Surrogate-model predictions

According to ML-DFT-HSE06, Li on Hf's site next to Si on Hf's site in HfO2 (Pca21) has a binding energy (positive if they attract) (Li_Hf(-3) + Si_Hf(-2) → Li_Hf–Si_Hf(-5)) of -0.34 eV. At the ML-DFT-HSE06 level, the (Na_Ga + Ca_Ga) complex in hexagonal GaN shows a binding energy (positive if they attract) (Ca_Ga(0) + Na_Ga(+1) → Ca_Ga–Na_Ga(+1)) of 1.01 eV.